Estimates for ideal, clean interfaces

Pm-3m MgAu(110) on I4/mcm CuAl2(110) by ML-predicted r²SCAN+rVV10 → work of separation 1.98 J/m²
bcc vanadium(110) on a cubic ZrRh3(111) substrate by ML-predicted r²SCAN+rVV10 → work of separation 5.72 J/m²
fcc aluminum(100) on a MoSi2-type TaNi2(112) substrate by ML-predicted r²SCAN+rVV10 → work of separation 4.59 J/m²
rhombohedral thallium bismuth sulfide (0001) on a cubic rubidium oxide (111) substrate by ML-predicted r²SCAN+rVV10 → work of separation 0.63 J/m²
Imm2 Cu2GeTe3(010) on Fm-3m RbF(100) by ML-predicted r²SCAN+rVV10 (remark: this method failed a lab check: work of separation) → work of separation 0.21 J/m²
orthorhombic calcium hydride (100) on a tetragonal platinum(II) sulfide (101) substrate by ML-predicted r²SCAN+rVV10 → work of separation 1.9 J/m²
orthorhombic dimolybdenum carbide (101) on a trigonal BaMg2As2(0001) substrate by ML-predicted r²SCAN+rVV10 (remark: this method failed a lab check: work of separation) → work of separation 1.92 J/m²
P4/mmm CoPt(100) on P4/nmm LaCuOS(001) by ML-predicted r²SCAN+rVV10 (remark: this method failed a lab check: work of separation) → work of separation 2.57 J/m²
orthorhombic LaRh(010) on a tetragonal Nb4O5(100) substrate by ML-predicted r²SCAN+rVV10 → work of separation 2.09 J/m²
orthorhombic Ta5B6(111) on a cubic TbNiSb(100) substrate by ML-predicted r²SCAN+rVV10 (remark: this method failed a lab check: work of separation) → work of separation 2.95 J/m²
orthorhombic cesium peroxide (010) on a cubic osmium monosilicide (110) substrate by ML-predicted r²SCAN+rVV10 → work of separation 1.18 J/m²
hexagonal lanthanum(0001) on a cubic thallium bromide (110) substrate by ML-predicted r²SCAN+rVV10 (remark: this method failed a lab check: work of separation) → work of separation 1.21 J/m²
Pm-3m Ba3SnO(111) on Fm-3m Al(111) by ML-predicted r²SCAN+rVV10 → work of separation 1.49 J/m²
fcc palladium(111) on a cubic ZrRu(110) substrate by ML-predicted r²SCAN+rVV10 → work of separation 4.61 J/m²
tetragonal titanium hydride (101) on a fcc aluminum(111) substrate by ML-predicted r²SCAN+rVV10 → work of separation 1.76 J/m²
Pm-3m NdZn(100) on C2/c BiVO4(010) by ML-predicted r²SCAN+rVV10 (remark: this method failed a lab check: work of separation) → work of separation 2.7 J/m²